In place of calculations or measurements, all entries below give a machine-learned model's estimate of what the named method would yield. Some random noise has been added.

Going by surrogate r2SCAN, the film-substrate work of separation (including relaxation, with the impurity remaining on the surface where it is more stable) for Nb(110) on LaOCl(001) (matlockite structure) with 8.9 atoms of Cl per square nanometre trapped beneath the film (remark: not checked against measurements) should be 0.0 J/m2.
Based on surrogate HSE06, the binding energy (drop in energy from two distant neutral defects to one neutral pair) for Sb at a site normally held by Si directly beside the Co interstitial in Si (Fd-3m) is estimated at 0.5 eV.
Density functional theory with surrogate r2SCAN puts the segregation energy (minimum dopant energy over interface sites minus its energy within the semiconductor) for an interstitial Zr atom at the junction of La3In and Si(001) (remark: an idealized interface) at -1.68 eV.
Going by surrogate HSE06, the interstitial trapping energy (energy before capture minus energy after, neutral charge states throughout) for the defect in Ge made by adding an interstitial Cu atom to a vacancy with four Be on neighbouring lattice sites should be 1.6 eV.
